Throughout this document, values are a machine-learned model's estimates of what the named functional would produce, not calculations or measurements. Some random noise has been added.

Entry for an interstitial Nb atom next to an interstitial Mo atom in Y2O3: ML-HSE06 pair dissociation energy (energy needed to split the neutral pair into isolated neutral defects) = about 1.06 eV.
With the ML-HSE06 functional, the sequential binding energy (energy with which the preformed neutral cluster holds one further neutral interstitial) for the defect in Si made by adding a single Mo interstitial to a monovacancy with three S substituted in its first shell works out to about 1.7 eV.
For reference, the ML-r2SCAN segregation energy per atom (most stable interface position minus a position inside the semiconductor) for substitutional Te at the interface of Si(001) with an overlayer of Eu (remark: an idealized interface) is -5.62 eV.
With the ML-HSE06 functional, the pair dissociation energy (energy needed to split the neutral pair into isolated neutral defects) for substitutional Ru on the Al site and Cu substituting for Al in adjacent positions in the θ-Al2O3 lattice works out to about 1.05 eV.
For a system consisting of the O_i defect at the interface between VSi2 and SiGe(001) (remark: an idealized interface), the ML-r2SCAN segregation energy (minimum dopant energy over interface sites minus its energy within the semiconductor) is -0.72 eV.
According to ML-r2SCAN+rVV10, the work of separation (relaxed separated slabs minus the joined interface, per unit area, with the impurity on its preferred side) for the Pt(111)/La-ended X1 oxyorthosilicate-type La2SiO5(010) boundary decorated with an amount of F equivalent to 0.60 ML (remark: this method failed a lab check: a work of adhesion's change between two substrates) equals 0.9 J/m².
